Machine-learning estimates, not calculations

Task: estimate the ML-predicted HSE06 result for a Cd_Zr substitution next to interstitial O in monoclinic ZrO2.
Answer: binding energy in the neutral charge state 1.26 eV

Q: What does ML-predicted HSE06 give for the F_O-Li_Al pair in α-Al2O3?
A: The fixed-charge binding energy for F_O(+1) + Li_Al(0) → F_O–Li_Al(+1) is 0.86 eV.